These calculated values have been blurred a little, so none is exact

β-Ga2O3, C on O's site next to interstitial Li by approximate HSE06 (remark: the host may rearrange around C_O–Li_i(+4)) -> binding energy (attraction positive) for C_O(+3) + Li_i(+1) → C_O–Li_i(+4) -1.19 eV
HfZrO4 (Pc), C_O-Ga_Hf pair, an ordered alloy by approximate HSE06 -> defect-pair binding energy for C_O(+2) + Ga_Hf(-1) → C_O–Ga_Hf(+1) 2.73 eV
monoclinic HfO2 (P21/c), La at a Hf site next to a Ta_Hf substitution by approximate HSE06 -> binding energy (positive if they attract) (La_Hf(-1) + Ta_Hf(-1) → La_Hf–Ta_Hf(-2)) -0.41 eV
β-Si3N4 (P63/m), complex of substitutional B on the Si sublattice and a Ge_Si substitution by approximate HSE06 -> fixed-charge binding energy (q = 0) -0.15 eV
w-AlN, boron atom occupying an aluminum site paired with gallium at an aluminum site by approximate HSE06 -> neutral complex dissociation energy 0.22 eV
diamond cubic Si (Fd-3m), H_i interstitial beside a vacant Si site by approximate HSE06 -> defect-pair binding energy for v_Si(0) + H_i(-1) → v_Si–H_i(-1) 2.44 eV
α-Al2O3, La_Al-V_Al complex by approximate HSE06 (remark: La_Al–v_Al(-3) may not be converged; La_Al–v_Al can rearrange into a lower defect; v_Al can rearrange into a lower defect) -> complex binding energy, La_Al(0) + v_Al(-3) → La_Al–v_Al(-3) 1.04 eV
bixbyite In2O3, F on the O sublattice with one Mg atom in place of a host In atom as its nearest neighbour by approximate HSE06 -> charge-neutral pair binding energy 2.56 eV
diamond-cubic Ge, single Sn atom replacing Ge paired with substitutional Sn on the Ge site at nearest-neighbour distance by approximate HSE06 -> defect-pair binding energy for Sn_Ge(0) + Sn_Ge(0) → Sn_Ge–Sn_Ge(0) -0.22 eV
hexagonal GaN, calcium substituting for gallium next to magnesium on the gallium site by approximate HSE06 -> binding energy (positive if they attract) (Fermi level at the conduction band's bottom) -0.37 eV
4H-SiC (P63mc), complex of interstitial H and the H interstitial at nearest-neighbour separation by approximate HSE06 -> neutral binding energy 3.38 eV
alpha-quartz SiO2 (P3221), Al on Si's site next to interstitial Cu by approximate HSE06 -> binding energy at E_F = mid-gap 1.46 eV